Within ML-r2SCAN, IrIn2 (No. 205) is found to have an energy of formation of -0.18 eV per atom. Nb4MnSi3 (No. 140) was studied in ML-r2SCAN, where its energy of formation equals -0.64 eV per atom.